Output of a DFT surrogate for materials that may not exist (not first-principles results):

formula  symmetry  case  theory  remark  result
amorphous zinc-gallium-tellurium-selenium (31 at.% Zn, 19 at.% Ga, 31 at.% Te and 19 at.% Se)  -  -  ML-r2SCAN+rVV10  a learned potential made the glass  ΔE_form -0.5 eV atom⁻¹
(0 0 1) V4MnCu3 surface  P-4m2  -  ML-r²SCAN  -  surface formation energy 2.0 J/m²
Fm-3m ErAs(100) on I4/mmm TiAl3(001)  -  -  ML-r2SCAN+rVV10  this method failed a lab check  work of separation 2.0 J/m²
cubic HoTl(110) contact on zinc-blende BeTe(110)  -  -  ML-r2SCAN+rVV10 with HSE06 band edges  this method failed a lab check; 4f levels left out  Φ_Bn 1.1 eV
Ac2NI3  Ibam  -  ML-r2SCAN+rVV10  -  m_h 1.5 m0
CaCu2Al2  P1  diffusion of interstitial copper, path: the easiest  ML-r2SCAN on a learned potential's paths  -  barrier height for migration 0.4 eV
BiCuTeO6  P2/c  -  ML-r²SCAN  -  bulk modulus B_0 109 GPa
La2SeS2  Cmc21  -  ML-r2SCAN+rVV10  -  electron effective mass 0.6 m0
AlP/AlAs0.0625P0.75Sb0.1875 heterojunction, strained to GaAs (001)  -  -  ML-HSE06 + spin-orbit coupling  this method failed a lab check  E_c(AlAs0.0625P0.75Sb0.1875) - E_c(AlP) 0.2 eV
Pd3S4  R-3m  -  ML-r2SCAN+rVV10  -  modulus of elasticity in shear 30 GPa
LuB2/Si(001)  -  -  ML-r²SCAN  -  γ_int 1.4 J/m²
Mg2Rh5TaB2  P4/mbm  pair of Ta_Mg and Mg_Ta antisite defects, charge: 0  ML-r²SCAN  -  defect formation energy E_form of a closely spaced antisite pair 1.0 eV